Estimates, from a fitted model

# ML-estimated ionization potential I_p [eV]; ML-estimated room-temperature thermal conductivity [W/(cm K)]; ML-estimated Debye θ [kelvin]
Zn1.51Sn0.49N2 5.8 0.238 465
ZnNi2SeO5 7.0 0.0273 429
Sb1.5As1.5S2 5.2 0.0113 223
Ag2O5 7.3 0.057 262
PbCl0.1Br1.9 7.3 0.00427 114
C1 Cu1 F1 S1 6.1 0.0170 242
C6 Cd1 Hg3 N6 Rb1 7.8 0.0147 129
BO4Te4F3 6.8 0.0155 219